Crystal & Symmetry & Method & Predicted band gap E$_{g}$ [eV] \\
\hline
Ru$_{3}$Ti$_{7}$Ga & P3m1 & ML-r²SCAN & 0.0 \\